ML estimates for materials that may not exist:

## GeH2La2 in I4/mmm, tetragonal
ML-PBEsol results
ρ(300 K): 69 micro-ohm cm